Machine-learning estimates, not calculations

{"compound": "m-HfO2", "system": "nearest-neighbor pair of interstitial oxygen and lanthanum on the hafnium site", "method": "surrogate HSE06", "remark": "shallow levels aren't counted", "(-1/-3) level measured from the valence band maximum [eV]": 2.69}